## cesium lead cadmium selenide Cs2PbCdSe4 in C2, no. 5
ML-r2SCAN meta-GGA results
modulus of rigidity (G): 6.1 GPa